Estimated by a model fitted to DFT

{"formula": "bixbyite In2O3", "case": "S_O-S_O", "xc": "ML-estimated DFT-HSE06", "binding energy (positive if they attract) (between neutral defects) [eV]": 0.21}
{"formula": "InGaZnO4", "sg": "P2/m", "case": "Hf_Ga-F_i, ordered alloy phase", "xc": "ML-estimated DFT-HSE06", "remark": "shallow levels aren't counted", "transition level above valence band (+1/0) [eV]": 0.58}
{"formula": "alpha-quartz SiO2", "case": "Ga_Si-Sc_Si", "xc": "surrogate DFT-HSE06", "remark": "shallow levels aren't counted", "transition level above valence band (-1/-2) [eV]": 3.27}
{"formula": "C", "sg": "Fd-3m", "case": "interstitial Fe next to interstitial H", "xc": "surrogate DFT-HSE06", "binding energy (positive if they attract) (Fe_i(0) + H_i(-1) → Fe_i–H_i(-1)) [eV]": 1.47}
{"formula": "sphalerite (ZnS)", "case": "C_S-Ti_Zn", "xc": "estimated DFT-HSE06", "binding energy (positive if they attract) (between neutral defects) [eV]": 3.2}
{"formula": "hexagonal La2O3", "sg": "P-3m1", "case": "Al_La-Nb_La", "xc": "ML-predicted DFT-HSE06", "binding energy (positive if they attract) (between neutral defects) [eV]": 0.28}
{"formula": "HfO2", "sg": "Pca2_1", "case": "As_Hf-V_O", "xc": "surrogate DFT-HSE06", "binding energy (positive if they attract) (As_Hf(+1) + v_O(+2) → As_Hf–v_O(+3)) [eV]": 0.61}
{"formula": "zinc blende GaAs", "sg": "F-43m", "case": "Be_Ga-Cu_i", "xc": "ML-estimated DFT-HSE06", "binding energy (positive if they attract) (Be_Ga(-1) + Cu_i(+1) → Be_Ga–Cu_i(0)) [eV]": 0.53}
{"formula": "diamond-cubic Ge", "case": "C_i-H_i", "xc": "ML-estimated DFT-HSE06", "binding energy (positive if they attract) (C_i(-1) + H_i(+1) → C_i–H_i(0)) [eV]": 2.3}
{"formula": "β-Ga2O3", "sg": "C2/m", "case": "Ag_Ga-In_Ga", "xc": "surrogate DFT-HSE06", "remark": "shallow levels aren't counted", "transition level below conduction band (+2/+1) [eV]": 4}
{"formula": "HfZrO4", "sg": "Pc", "case": "Ge on Zr's site next to Ti on Zr's site, an ordered alloy", "xc": "ML-DFT-HSE06", "binding energy (positive if they attract) (Ge_Zr(+1) + Ti_Zr(0) → Ge_Zr–Ti_Zr(+1)) [eV]": 0.23}
{"formula": "zincite (ZnO)", "case": "Mo_Zn-Si_O", "xc": "surrogate DFT-HSE06", "remark": "shallow levels aren't counted", "transition level above valence band (+2/+1) [eV]": 1.88}
{"formula": "wurtzite GaN", "sg": "P63mc", "case": "Zn on Ga's site next to interstitial Cu", "xc": "estimated DFT-HSE06", "binding energy (positive if they attract) (Zn_Ga(-1) + Cu_i(+1) → Zn_Ga–Cu_i(0)) [eV]": 0.93}
{"formula": "zinc blende AlAs", "case": "Si_Al-Ni_i", "xc": "estimated DFT-HSE06", "binding energy (positive if they attract) (Fermi level at the valence band's top) [eV]": -0.63}
{"formula": "SiGe", "sg": "F-43m", "case": "Ta migration by the interstitial mechanism, ordered zinc-blende, charge +2", "xc": "ML-estimated DFT-r2SCAN", "migration barrier [eV]": 2.22}
{"formula": "zircon-type HfSiO4", "case": "Ga_Si-Te_O", "xc": "estimated DFT-HSE06", "binding energy (positive if they attract) (Ga_Si(-1) + Te_O(+1) → Ga_Si–Te_O(0)) [eV]": 1.28}
{"formula": "α-quartz GeO2", "sg": "P3121", "case": "As on Ge's site next to Te on O's site", "xc": "ML-predicted DFT-HSE06", "binding energy (positive if they attract) (As_Ge(+1) + Te_O(0) → As_Ge–Te_O(+1)) [eV]": 0.61}
{"formula": "2H-MoS2", "case": "K_Mo-Nb_Mo", "xc": "surrogate DFT-HSE06", "remark": "shallow levels aren't counted", "transition level above valence band (+1/0) [eV]": 0.06}
{"formula": "Si2N2O", "sg": "Cmc21", "case": "Cl on O's site next to O on N's site", "xc": "ML-predicted DFT-HSE06", "binding energy (positive if they attract) (Fermi level at mid-gap) [eV]": -0.58}
{"formula": "zinc-blende InP", "sg": "F-43m", "case": "Cl on P's site next to Sn on In's site", "xc": "estimated DFT-HSE06", "binding energy (positive if they attract) (Cl_P(+1) + Sn_In(+1) → Cl_P–Sn_In(+2)) [eV]": -0.21}
{"formula": "ZnTe", "sg": "F-43m", "case": "vanadium migration by the interstitial mechanism, zinc-blende, charge +2", "xc": "ML-DFT-r2SCAN", "migration barrier [eV]": 1.24}
{"formula": "cubic Y2O3", "sg": "Ia-3", "case": "Sn on Y's site next to interstitial Cu", "xc": "ML-estimated DFT-HSE06", "binding energy (positive if they attract) (Sn_Y(-1) + Cu_i(0) → Sn_Y–Cu_i(-1)) [eV]": 0.94}
{"formula": "alpha-Al2O3", "case": "La_Al-K_i", "xc": "ML-predicted DFT-HSE06", "binding energy (positive if they attract) (Fermi level at mid-gap) [eV]": 0.25}
{"formula": "4H-SiC", "case": "vacancy-mediated S diffusion on the Si sublattice, charge state 0", "xc": "ML-DFT-r2SCAN", "migration barrier [eV]": 5.2}